Estimated by a model fitted to DFT

Compound & Symmetry & Case & Theory & Remark & Result \\
\hline
Ge & - & Zn(Ge)–Zn(Ge) complex & estimated HSE06 & - & binding energy Eb (positive = bound) for Zn(Ge) (q = -2) + Zn(Ge) (q = -2) ⇌ (Zn(Ge)-Zn(Ge)) (q = -4) -1.45 eV \\
GaAs & - & complex of As-site Br and a Li interstitial defect & ML-predicted HSE06 & - & binding energy Eb (positive = bound) for Br(As) (q = 0) + Liᵢ (q = +1) + 2 e⁻ ⇌ (Br(As)-Liᵢ) (q = -1) 0.2 eV \\
β-Si₃N₄ & P6₃/m & Sr(Si)–P(Si) complex & ML-HSE06 & shallow levels aren't counted & (+1/0) CTL above the VBM 1.1 eV \\
monoclinic ZrO₂ & - & Nb(Zr)–B(Zr) complex & ML-predicted HSE06 & - & binding energy Eb (positive = bound) for neutral pair from neutral constituents 3.23 eV \\